Estimates, from a fitted model

Columns: ML-estimated volume per atom [Å³]; ML-estimated polycrystalline bulk modulus [GPa]; ML-estimated Knoop hardness [gigapascals]; ML-estimated Youngs modulus [GPa]
InSi7Ir3 = 15.24 180 11.6 216
Ca2Tl7Cu = 25.9 43 1.14 43.8
NbH7O4Si2Cl6 = 17.12 10 1.58 16.5
CaTiBr5 = 30.6 17 1.07 25.3
DyV6Zn2Cu3 = 14.62 130 6.3 150
Sc3C2SF7 = 14.73 48 3.98 62
Cu6Hg3P4S12 = 19.40 71 2.79 72
MnGa3 = 15.69 90 3.99 139